Predictions of a model fitted to DFT for real and hypothetical materials:

When the TiGeO4 (131) surface (Cmmm) is calculated with ML-DFT-r2SCAN, the ionization potential is 7.69 eV.
We ran ML-r2SCAN+rVV10 with HSE06 band edges on TaN (110)/1L-BiOI (remark: this method failed a lab check) and found that its Ec − EF at the interface is -0.67 eV.
We ran ML-DFT-r2SCAN on the LiAgIn2S4 (100) surface (I-4) and found that its ionization potential is 6.04 eV.
When Al0.375Ga0.625P0.5Sb0.5/In0.625Ga0.375As on GaAs(110) is calculated with ML-HSE06 + spin-orbit coupling (remark: this method failed a lab check), the conduction band offset of In0.625Ga0.375As with respect to Al0.375Ga0.625P0.5Sb0.5 is -0.47 eV.
When the SrRuS4 (112) surface (I41/a) (from the bulk band edges) is calculated with ML-DFT-HSE06, the ionization potential is 5.61 eV.
When ThAuIn (F-43m) (temperature: 300) is calculated with ML-DFT-r2SCAN, the κL (avg., isotopically pure, 300 K, r2SCAN-BTE) is 5.4 W/(m K).
When GeTeSe glass (atomic ratio Ge:Te:Se = 18:15:67) is calculated with an ML model of a learned potential, the density (d) is 4.30 g/cm^3.
When Ni(111) on Li2SiO3(100) (lithium metasilicate structure) is calculated with ML-r2SCAN+rVV10 (remark: this method failed a lab check), the interface separation energy is 0.62 J m⁻².